Q: What does ML-r2SCAN+rVV10 give for Re(0001) on VSi-ended V3Si(001) (A15 structure) (remark: this method failed a lab check)?
A: The work of separation W<sub>sep</sub> is 4.98 J m⁻².